Machine-learning estimates, not calculations

bulk 2H-WS2, C on S's site next to interstitial Fe | ML-predicted HSE06 | neutral-state association energy 2.68 eV
GaSb (F-43m), S interstitial, q = +2, zinc-blende | ML-predicted HSE06 | migration barrier 1.22 eV
zinc-blende GaP (F-43m), substitutional S on the P site in the first coordination shell of substitutional Re on the Ga site | ML-HSE06 (remark: shallow levels aren't counted) | +2/+1 thermodynamic level (from VBM) 0.36 eV
ZrN, Nb_N bound to a nearest-neighbour N vacancy, rock-salt | ML-estimated r2SCAN | diffusion barrier 3.9 eV
2H-WSe2 (P63/mmc), As_Se-Si_W pair | surrogate HSE06 (remark: shallow levels aren't counted) | energy of the -2/-3 transition above the valence band top 1.37 eV
wurtzite AlN, substitutional Cd on the Al site paired with substitutional Sb on the Al site at nearest-neighbour distance | surrogate HSE06 | E_B (neutral) 3.3 eV
β-Ga2O3, As_O-Zr_Ga complex | surrogate HSE06 | binding energy (positive if they attract) (As_O(+1) + Zr_Ga(+1) → As_O–Zr_Ga(+2)) -0.51 eV
wurtzite BeO, Co interstitial paired with interstitial H | ML-HSE06 | equilibrium binding energy at mid-gap 0.26 eV
hexagonal GaN, C_N-Ca_Ga complex | ML-HSE06 (remark: shallow levels aren't counted) | transition level above valence band (0/-1) 0.84 eV
beta-Si3N4 (P63/m), extra, interstitial Mn atom next to an O atom at an interstitial site | ML-estimated HSE06 | binding energy (positive if they attract) (Fermi level at the valence band's top) 0.88 eV
rutile SnO2 (P42/mnm), Fe_i interstitial beside a Nb_Sn substitution | ML-estimated HSE06 | binding energy of the neutral pair 0.22 eV
ZnTe (F-43m), mobile interstitial W in charge state 0, zinc-blende | ML-HSE06 | migration barrier 1.12 eV
zinc-blende GaAs, substitutional W on the Ga sublattice paired with an extra, interstitial Ga atom | ML-estimated HSE06 (remark: shallow levels aren't counted) | transition level above valence band (+1/0) 0.85 eV
zinc-blende SiGe (F-43m), Sr substituting for Si next to a K atom at an interstitial site, an ordered alloy | ML-estimated HSE06 | binding energy (positive if they attract) (Sr_Si(0) + K_i(+1) → Sr_Si–K_i(+1)) 0.4 eV
HfZrO4 (Pc), Sc on the Hf sublattice with substitutional Na on the Hf site as its nearest neighbour, an ordered alloy | ML-estimated HSE06 | pair binding energy at total charge -2 0.24 eV
3C-SiC (F-43m), Sc-on-C substitution directly beside an extra Cl atom between lattice sites | ML-estimated HSE06 (remark: shallow levels aren't counted) | thermodynamic +1/0 level above the valence band 1.3 eV
silicon, one F atom in place of a host Si atom as a nearest neighbour of the Zn-on-Si substitution | surrogate HSE06 | fixed-charge binding energy (q = -1) 2.55 eV
α-Al2O3, vacant Al site beside Cd on the Al site | ML-estimated HSE06 (remark: shallow levels aren't counted) | thermodynamic charge transition level (-2/-3) from the valence band 2.09 eV
diamond (C), Mg replacing a C atom beside Ca substituting for C | ML-predicted HSE06 | complex binding energy, Ca_C(0) + Mg_C(-1) → Ca_C–Mg_C(-1) 7.07 eV
germanium, interstitial beryllium beside phosphorus in place of one germanium atom | estimated HSE06 | complex binding energy with E_F at the valence band's top -0.31 eV
wurtzite ZnO, O on Zn's site next to Sn on Zn's site | ML-predicted HSE06 | binding energy evaluated at the conduction band's bottom 2.2 eV
rhombohedral LaAlO3, C_O-Li_Al pair | ML-estimated HSE06 (remark: shallow levels aren't counted) | transition level below conduction band (+6/+4) 4.98 eV
rutile GeO2, As_Ge substitutional defect directly beside one Ba atom in place of a host Ge atom | surrogate HSE06 (remark: shallow levels aren't counted) | transition level above valence band (0/-1) 1.38 eV
cuprite Cu2O, single Ca atom replacing Cu and a single Mg atom replacing Cu side by side | ML-estimated HSE06 | binding energy with pair and constituents neutral 1.08 eV